Estimated by a model fitted to DFT

{"formula": "cubic ScB12(110)/α-GaF3(01-12) interface", "xc": "surrogate r2SCAN+rVV10", "remark": "this method failed a lab check: work of separation", "work of separation W_sep [J/m²]": 1.3}
{"formula": "Fm-3m Ir(111) on Fm-3m Rh2P(100)", "xc": "surrogate r2SCAN+rVV10", "work of separation W_sep [J/m²]": 4.9}
{"formula": "tetragonal WSi2(101)/orthorhombic BaPd(010) interface", "xc": "surrogate r2SCAN+rVV10", "work of separation W_sep [J/m²]": 1.9}
{"formula": "hexagonal Zr5Ge3(10-10)/cubic BaO(100) interface", "xc": "surrogate r2SCAN+rVV10", "remark": "this method failed a lab check: work of separation", "work of separation W_sep [J/m²]": 1.3}
{"formula": "tetragonal SrGa4(103)/hexagonal LaSeF(10-10) interface", "xc": "surrogate r2SCAN+rVV10", "remark": "this method failed a lab check: work of separation", "work of separation W_sep [J/m²]": 0.6}
{"formula": "tetragonal Hf2Si(001)/fcc Cu(111) interface", "xc": "surrogate r2SCAN+rVV10", "work of separation W_sep [J/m²]": 3.7}
{"formula": "Fm-3m Pd(100) on R-3m SnSb2Te4(0001)", "xc": "surrogate r2SCAN+rVV10", "remark": "this method failed a lab check: work of separation", "work of separation W_sep [J/m²]": 2.1}
{"formula": "hexagonal Co(10-11)/rhombohedral Ni3C(10-14) interface", "xc": "surrogate r2SCAN+rVV10", "work of separation W_sep [J/m²]": 4.1}